Crystal	Space group	System	Theory	Remark	Charge-state transition level (0/-) referenced to the VBM [eV]
Be3SiHgGe3As6P2	P-1	V_As center	ML-r2SCAN with HSE06 band edges	further charges may be stable	0.41
RbTmO2	R-3m	C_O center	ML-HSE06	further charges may be stable; 4f levels left out	3.53
GaP	F-43m	Cr on Ga's site	ML-HSE06	further charges may be stable	1.08
orthorhombic Ru2Ge3	-	Bi_Ge center	ML-DD-RSH-CAM	further charges may be stable	0.62
ThBeGe2N4	I-4	V_Th center	ML-DD-RSH-CAM	further charges may be stable	0.68
hafnium oxysulfide (HfOS)	P213	Nb_Hf center	ML-HSE06	further charges may be stable	2.57
Ag2HgSiS4	Pmn21	V_Ag center	ML-r2SCAN with HSE06 band edges	further charges may be stable	0.08
CdZn4Se5	P3m1	N on Se's site	ML-r2SCAN+rVV10 with HSE06 band edges	further charges may be stable	0.09
Si2(CN2)N2	Aea2	Al_Si center	ML-HSE06	further charges may be stable	0.74
CsBaYSi2O7	P21/c	V_Cs center	ML-r2SCAN with HSE06 band edges	further charges may be stable	1.33
calcium molybdate (CaMoO4)	I41/a	V_O center	ML-HSE06	further charges may be stable	4.91
polar orthorhombic zirconia	-	Nb_Zr center	ML-r2SCAN with HSE06 band edges	further charges may be stable	4.25
CsErCdTe3	Cmcm	Cs vacancy	ML-HSE06	further charges may be stable; 4f levels left out	0.02
Sr2CsSe2F	Pnma	V_F center	ML-r2SCAN with HSE06 band edges	further charges may be stable	3.43
LiBeP	P4/nmm	Ge_P center	ML-HSE06	further charges may be stable	0.37
GeAsSe	Pnna	Sb_Se center	ML-r2SCAN+rVV10 with HSE06 band edges	further charges may be stable	1.33
CaAgAs	P63/mmc	B_As center	ML-HSE06	further charges may be stable	0.00
ordered GeTe0.5Se0.5	R3m	Ga_Ge center	ML-r2SCAN+rVV10 with HSE06 band edges	further charges may be stable	0.00
ZnBeTe2	Pmn21	F_Te center	ML-HSE06	further charges may be stable	0.99
AcIr(BO3)2	R-3	V_O center	ML-r2SCAN with HSE06 band edges	further charges may be stable	2.73
calcium nitride fluoride (Ca2NF)	Fm-3m	V_F center	ML-DD-RSH-CAM	further charges may be stable	2.99
AuAsO4	C2/c	C_As center	ML-r2SCAN with HSE06 band edges	further charges may be stable	1.73
LiC2O2	C2/m	Cl_O center	ML-r2SCAN with HSE06 band edges	further charges may be stable	3.00
orthorhombic scandium molybdate	-	N_O center	ML-r2SCAN with HSE06 band edges	further charges may be stable	2.42
Sr3W2O9	C2/c	H_i center	ML-DD-RSH-CAM	further charges may be stable	5.14
CaZn2Sb2	P-3m1	B_Sb center	ML-HSE06	further charges may be stable	0.01
barium oxide (BaO)	P63/mmc	N_O center	ML-r2SCAN with HSE06 band edges	further charges may be stable	2.17
CaGe2O5	P-1	interstitial O	ML-r2SCAN with HSE06 band edges	further charges may be stable	2.73
Sr2InTaO6	C2/m	As_O center	ML-HSE06	further charges may be stable	3.00
ordered Ga0.25Al0.75P	P-43m	C_P center	ML-HSE06	further charges may be stable	0.08
calcium gallate (CaGa2O4)	Pna21	Ni_Ga center	ML-r2SCAN with HSE06 band edges	further charges may be stable	3.03
SrZnSbF	P4/nmm	V_Zn center	ML-r2SCAN with HSE06 band edges	further charges may be stable	0.05